Estimates, from a fitted model

Table. ML-estimated lattice parameter a [nm].
FeAsF6 (R-3, rhombohedral): 0.5470
InAlCdHg4Te8 (F-43m, cubic): 0.885
ZnPt(FeO3)2 (R-3): 0.5157
LiMg2Al intermetallic (Fm-3m, cubic): 0.661
rubidium copper fluoride (RbCuF3) (Pm-3m, cubic): 0.5067
Nb2GeTe (P63/mmc): 0.4031
Na6CuCl8 (Fm-3m): 0.990
AlGd3Os (Pm-3m): 0.878
Cu2F6Ni2S (Fd-3m, cubic): 0.978
SrCo2 (P63/mmc): 0.6155
TeMn2 (P6_3/mmc, hexagonal): 0.4018
RbH3Ru3N3ClO3 (R3m): 0.718
Mn5Tl2 intermetallic (R-3m, rhombohedral): 0.5250
SrSe0.85Te0.15 (Fm-3m, cubic): 0.714
barium nickel fluoride (BaNiF6) (R-3m, rhombohedral): 0.750
Ho5Si3O13 (P6_3/m, hexagonal): 0.836
K0.7Rb0.3Sn4As3O12 (R3c, rhombohedral): 1.050
AlSb0.1P0.9 (F-43m, cubic): 0.6240
Mg23Pr6 (Fm-3m): 1.005
Sm4IrIn intermetallic (F-43m, cubic): 1.269
ErSn0.1Bi0.9Pd intermetallic (F-43m, cubic): 0.693
K3YbAs2O8 (P-3m1, trigonal): 0.6209
nickel telluride (Ni3Te4) (R-3m, rhombohedral): 0.4095
tungsten molybdenum boride (W0.72Mo0.28B2) (P6_3/mmc, hexagonal): 0.3061
K2SiBr6 (P4/mnc): 0.999
samarium lead oxide (Sm2Pb2O7) (Fd-3m, cubic): 1.086
calcium manganese tungsten oxide (CaMn0.4W0.6O3) (I4/mcm, tetragonal): 0.631
Fe0.54Co0.46Sb2O4F0.49 (P4_2/mbc, tetragonal): 0.878
MgTa4Ir intermetallic (F-43m, cubic): 0.786
SrCuGe (P63/mmc): 0.4240
potassium thallium molybdenum oxide (KTl3Mo2O8) (P6_3mc, hexagonal): 0.712
HoAsBi (F-43m, cubic): 0.5247